| crystal | symmetry | theory | electron effective mass [m_0] |
|---|---|---|---|
| K2NaIn3I6 | C2/m | ML-r²SCAN+rVV10 | 0.48 |
| CuPbTlSiO4 | P-1, triclinic | ML-r²SCAN+U | 0.78 |
| ordered Mg0.5Cd0.5Te | C2/m, monoclinic | ML-r²SCAN+rVV10 | 0.29 |
| TcGaCCl7F4 | P-1, triclinic | ML-r²SCAN+rVV10 | 35 |
| FeK4Te3 | P2_1/m, monoclinic | ML-r2SCAN | 12.7 |
| C14H13PO7 | P2_1, monoclinic | ML-r²SCAN+rVV10 | 8.1 |
| MoCr7K17O33 | P-31m, trigonal | ML-r2SCAN | 33 |
| Sr2P2Se6 | P2_1/c, monoclinic | ML-r²SCAN+rVV10 | 1.30 |
| C6H15N3O9 | P21 | ML-r²SCAN+rVV10 | 6.9 |
| Hg3Te2F2 | I2_13, cubic | ML-r²SCAN+rVV10 | 0.47 |
| CoBaNaH6 | Pmn2_1, orthorhombic | ML-r2SCAN | 1.18 |
| (CH4)2Zn5(HAsO3)6·4H2O | P-1, triclinic | ML-r²SCAN+rVV10 | 2.06 |
| ordered Ga1.5Al1.5O4 | R3m, rhombohedral | ML-r2SCAN | 0.92 |
| InZn2CuSe4 | I-42m, tetragonal | ML-r²SCAN, without spin-orbit coupling, over all directions | 0.098 |
| In2CaTe4 | R-3m, rhombohedral | ML-r²SCAN+rVV10 | 0.124 |
| C10H10Cl2LiAs2 | P2_1/c, monoclinic | ML-r²SCAN+rVV10 | 3.5 |